Neural-network predictions (not calculations)

Compound & Space group & Method & Hole mass [m_0] \\
\hline
monoclinic Yb3TlGa4Co4O16 & P2_1/c & ML-r2SCAN+U & 9.1 \\